{"formula": "non-crystalline In₉Ge₁₄Se₇₇ (at.%)", "xc": "ML-r2SCAN with HSE06's shift", "remark": "a learned potential made the glass; this method failed a lab check", "predicted optical gap E_opt from Tauc extrapolation [eV]": 1.55}
{"formula": "non-crystalline In₂O₃–GeO₂–SnO₂–WO₃ (33.3 mol% In₂O₃, 40 mol% GeO₂, 18.7 mol% SnO₂, 8 mol% WO₃)", "xc": "ML-r2SCAN with HSE06's shift", "remark": "a learned potential made the glass; this method failed a lab check", "predicted optical gap E_opt from Tauc extrapolation [eV]": 2.97}
{"formula": "amorphous Zr69La21Hf10 oxynitride with 40% N", "xc": "ML-r2SCAN with HSE06's shift", "remark": "a learned potential made the glass; this method failed a lab check", "predicted optical gap E_opt from Tauc extrapolation [eV]": 3.20}
{"formula": "non-crystalline Ge₂₁Sb₂₀Te₃₅Se₂₄ (at.%)", "xc": "ML-r2SCAN with HSE06's shift", "remark": "a learned potential made the glass; this method failed a lab check", "predicted optical gap E_opt from Tauc extrapolation [eV]": 0.81}
{"formula": "amorphous Ge58Sb28Te14", "xc": "ML-r2SCAN with HSE06's shift", "remark": "a learned potential made the glass; this method failed a lab check", "predicted optical gap E_opt from Tauc extrapolation [eV]": 0.27}
{"formula": "amorphous Si14Ge4Se82", "xc": "ML-r2SCAN with HSE06's shift", "remark": "a learned potential made the glass; this method failed a lab check", "predicted optical gap E_opt from Tauc extrapolation [eV]": 1.69}
{"formula": "non-crystalline Al₂O₃–BaO–SiO₂ (37.9 mol% Al₂O₃, 52.4 mol% BaO, 9.7 mol% SiO₂)", "xc": "ML-r2SCAN with HSE06's shift", "remark": "a learned potential made the glass; this method failed a lab check", "predicted optical gap E_opt from Tauc extrapolation [eV]": 5.28}
{"formula": "amorphous Si43Zr40B17 oxynitride with 31% N", "xc": "ML-r2SCAN with HSE06's shift", "remark": "a learned potential made the glass; this method failed a lab check", "predicted optical gap E_opt from Tauc extrapolation [eV]": 3.94}
{"formula": "amorphous B70Ca19Mg11 oxide", "xc": "ML-r2SCAN with HSE06's shift", "remark": "a learned potential made the glass; this method failed a lab check", "predicted optical gap E_opt from Tauc extrapolation [eV]": 6.98}
{"formula": "amorphous Hf51Si40Ge9 oxide", "xc": "ML-r2SCAN with HSE06's shift", "remark": "a learned potential made the glass; this method failed a lab check", "predicted optical gap E_opt from Tauc extrapolation [eV]": 5.82}
{"formula": "non-crystalline Ta₂O₅–HfO₂–ZrO₂–Bi₂O₃ (25.3 mol% Ta₂O₅, 41.3 mol% HfO₂, 25.3 mol% ZrO₂, 8 mol% Bi₂O₃)", "xc": "ML-r2SCAN with HSE06's shift", "remark": "a learned potential made the glass; this method failed a lab check", "predicted optical gap E_opt from Tauc extrapolation [eV]": 4.54}
{"formula": "amorphous Si23Ge44Te33", "xc": "ML-r2SCAN with HSE06's shift", "remark": "a learned potential made the glass; this method failed a lab check", "predicted optical gap E_opt from Tauc extrapolation [eV]": 0.57}
{"formula": "non-crystalline Ge₄₅As₂₃Se₁₂S₂₀ (at.%)", "xc": "ML-r2SCAN with HSE06's shift", "remark": "a learned potential made the glass; this method failed a lab check", "predicted optical gap E_opt from Tauc extrapolation [eV]": 0.72}
{"formula": "non-crystalline Ta₂O₅–HfO₂ (77 mol% Ta₂O₅, 23 mol% HfO₂)", "xc": "ML-r2SCAN with HSE06's shift", "remark": "a learned potential made the glass; this method failed a lab check", "predicted optical gap E_opt from Tauc extrapolation [eV]": 4.69}
{"formula": "amorphous Ge29Se65Sb6", "xc": "ML-r2SCAN with HSE06's shift", "remark": "a learned potential made the glass; this method failed a lab check", "predicted optical gap E_opt from Tauc extrapolation [eV]": 1.61}
{"formula": "amorphous Mg48Hf44Pt8 oxynitride with 7% N", "xc": "ML-r2SCAN with HSE06's shift", "remark": "a learned potential made the glass; this method failed a lab check", "predicted optical gap E_opt from Tauc extrapolation [eV]": 4.29}